# Surrogate-model predictions (not simulated directly)

orthorhombic NaAlF₄(010) on a cubic Cu₃NbSe₄(110) substrate by ML-r2SCAN+rVV10 (remark: this method failed a lab check) => ideal work of separation 0.36 J m⁻²
hexagonal MoSe₂(0001) on a cubic BeS(110) substrate by ML-r2SCAN+rVV10 (remark: this method failed a lab check) => ideal work of separation 0.25 J m⁻²
Immm RbO(011) on Cmcm CaPtO3(011) by ML-r2SCAN+rVV10 (remark: this method failed a lab check) => ideal work of separation 0.98 J m⁻²
P63/mcm Y5Ge3(10-10) on Pm-3m BaZrO3(110) by ML-r2SCAN+rVV10 (remark: this method failed a lab check) => ideal work of separation 1.94 J m⁻²
cubic NaI(110) on a cubic Si(110) substrate by ML-r2SCAN+rVV10 (remark: this method failed a lab check) => ideal work of separation 0.52 J m⁻²
Fm-3m GeTe(100) on P-3m1 TiTe2(0001) by ML-r2SCAN+rVV10 (remark: this method failed a lab check) => ideal work of separation 0.40 J m⁻²
cubic LiF(100) on a rhombohedral CaCO₃(101̄1) substrate by ML-r2SCAN+rVV10 (remark: this method failed a lab check) => ideal work of separation 0.51 J m⁻²
tetragonal Sm₂O₂Te(103) on a tetragonal Ba₂TiSi₂O₈(100) substrate by ML-r2SCAN+rVV10 (remark: this method failed a lab check) => ideal work of separation 1.04 J m⁻²
tetragonal CuAl₂(101) on a cubic Sr₃SnO(110) substrate, lattice match 3 by ML-r2SCAN+rVV10 (remark: this method failed a lab check) => ideal work of separation 1.15 J m⁻²
orthorhombic InGaN₂(110) [wurtzite (10-10)] on a trigonal Te(101̄0) substrate by ML-r2SCAN+rVV10 (remark: this method failed a lab check) => ideal work of separation 0.90 J m⁻²
hexagonal La(0001) on a cubic ScPtSb(110) substrate by ML-r2SCAN+rVV10 (remark: this method failed a lab check) => ideal work of separation 2.16 J m⁻²
Fm-3m KI(110) on I-42d CuGaS2(101) by ML-r2SCAN+rVV10 (remark: this method failed a lab check) => ideal work of separation 0.41 J m⁻²